Values estimated by a neural network for possibly hypothetical materials:

| formula | space group | system | theory | remark | result |
|---|---|---|---|---|---|
| IrHgRbCl6 | #149 | - | ML-hybrid DFT (HSE06) | - | estimated band gap 3.26 eV |
| melt-quenched amorphous As0.21Sb0.15S0.64 | - | - | ML-r2SCAN+D3 | a learned potential made the glass | formation energy -0.10 eV/atom |
| single-layer TiS3 in contact with Ni(111) | - | - | ML-r2SCAN+rVV10 | - | unrelaxed work of separation 2.31 J/m² |
| AlGaSb2 | #160 | In on the Al site (In_Al), in the growth regime where the defect forms most readily | ML-r2SCAN+rVV10 with HSE06 band edges | further charges may be stable | formation energy with Fermi level in mid gap 0.07 eV |
| Sc3O4 (1-11) surface | #2 | from the bulk band edges | ML-hybrid DFT (HSE06) | - | ionization energy 3.23 eV |
| CrNb2TiMg4B12 | #215 | - | ML-DFT (r2SCAN) | - | bulk modulus 197 GPa |
| Ni3RhHf2Si4 | #115 | - | ML-DFT (r2SCAN) | - | plasma frequency 3.72 eV |
| C13H10Br2N2 | #15 | - | ML-r2SCAN+rVV10 | - | hole mass 6.2 m_e |
| P | #2 | substitutional Ge impurity (Ge_P) | ML-r2SCAN+rVV10 with HSE06 band edges | further charges may be stable | transition level above valence band (+1/0) 0.50 eV |
| melt-quenched amorphous AlZrSiOxNy (Al:Zr:Si = 44:35:21, O:N = 72:28) | - | - | ML-r2SCAN+rVV10 | a learned potential made the glass | Young's modulus 147 GPa |
| LaScO3/Ca0.5Ba0.5HfO3 heterojunction grown on Y0.5Bi0.5Al0.25Sc0.75O3(001) | - | - | an ML model of a dielectric-dependent hybrid + SOC | this method failed a lab check | electron barrier from the first layer into the second -0.82 eV |
| LiZnSiO4H | #4 | - | ML-DFT (r2SCAN) | - | electronic permittivity 2.64 |